compound, symmetry, case, functional, remark, result
"film of crystalline SrInN2 on amorphous ZrO2, with 7 O/nm² at the interface", -, -, ML-r²SCAN, a learned potential made the glass; this method failed a lab check, effective work function 4.50 eV
ML GaS contacted by NiSi2(111), -, -, ML-r²SCAN+rVV10 with HSE06 band edges, this method failed a lab check, electron barrier 0.97 eV
Ir4Ga, I4/m, (121) surface, an ML model of the study of adsorption in HSE06+D4 (starting from r²SCAN's structures), -, adsorption energy of O by HSE06+D4 0.45 eV
PtSbTe(1 1 0) slab, "P213, No. 198", -, ML-RPBE, -, adsorption energy of CH3 by RPBE 0.92 eV
Hf32C31, "Pm-3m, No. 221", -, ML-r²SCAN, -, phonon-limited resistivity at 300 K 18.3 μΩ cm
VMnCoSb, "F-43m, No. 216", -, ML-r²SCAN, -, formation energy -0.07 eV/atom
KAgO, "I4/mmm, No. 139", -, ML-r²SCAN, -, electronic permittivity by r2SCAN 3.56
CaMo3(BO3)4, P1, -, ML-r²SCAN+U, -, hole mass 11.8 m_e
KCl(100) [Fm-3m] with a DyH2(111) [Fm-3m] overlayer, -, -, ML-r²SCAN+rVV10 with HSE06 band edges, this method failed a lab check; 4f levels left out, electron barrier 1.01 eV
Ag24SeTe7Cl8(10-10) slab, "R3, No. 146", -, ML-r²SCAN, -, surface energy 0.19 J/m2
Rb2Ti2B2TeO10, "P21/c, No. 14", -, ML-r²SCAN, -, mean electron effective mass 6.7 m_e
amorphous Zr0.7Nb0.3O2.15/ML MoTe2 insulator-semiconductor interface, -, -, ML-r²SCAN with hybrid band edges, a learned potential made the glass; this method failed a lab check, electron barrier 0.57 eV